ML estimates for real and hypothetical materials.

formula & symmetry & case & functional & ionization energy [eV] \\
\hline
LiBe$_{4}$GaN$_{4}$(021) surface & Pmmn, no. 59 & - & ML-r²SCAN & 4.2 \\
Cs2GeSe4 & C2/m & (11-2) surface & ML-r²SCAN & 4.7 \\
SrScCrO4 & Pnma & (010) surface & ML-r²SCAN & 3.6 \\
BaP$_{2}$TeS$_{8}$(01$\bar{1}$2) surface & R$\bar{3}$, no. 148 & - & ML-r²SCAN & 6.0 \\
La2Nb2O7Br2 & P42/m & (101) surface & ML-r²SCAN & 6.8 \\
V$_{4}$GeO$_{8}$(100) surface & F$\bar{4}$3m, no. 216 & - & ML-r²SCAN & 4.6 \\
Ba$_{2}$Ra$_{4}$Na$_{6}$O$_{9}$(101) surface & P$\bar{1}$, no. 2 & - & ML-r²SCAN & 2.8 \\
Tl$_{2}$CeS$_{3}$(001) surface & P2$_{1}$/m, no. 11 & - & ML-r²SCAN+rVV10 & 5.0 \\
Pb$_{2}$Bi$_{2}$Se$_{5}$(0001) surface & P$\bar{3}$m1, no. 164 & - & ML-vdW-DF3-opt2 & 6.0 \\
Ta$_{29}$AsN$_{50}$(010) surface & Amm2, no. 38 & - & ML-r²SCAN & 5.2 \\
Ag2CdGeTe2Se2 & Fmm2 & (011) surface & ML-r²SCAN+rVV10 & 5.4 \\
Cu$_{2}$Ge$_{3}$O$_{8}$(100) surface & C2/m, no. 12 & - & ML-r²SCAN+U & 6.8 \\
double perovskite Ba$_{2}$MgMoO$_{6}$(110) surface & - & - & ML-r²SCAN & 5.6 \\
LuTaAs2O9 & P21/m & (10-4) surface & ML-r²SCAN & 7.6 \\
MoO3Cl & P21/c & (010) surface & ML-r²SCAN & 7.8 \\
MgB$_{4}$N$_{4}$(0001) surface & P$\bar{3}$m1, no. 164 & - & ML-r²SCAN+rVV10 & 4.4 \\